formula, space group, functional, minimum lattice thermal conductivity [W m⁻¹ K⁻¹]
tetragonal Rb₃Sb₇, "P4₁, no. 76", ML-r2SCAN+rVV10, 0.215
orthorhombic Ba₂MgP₂, "Ibam, no. 72", ML-r2SCAN+rVV10, 0.497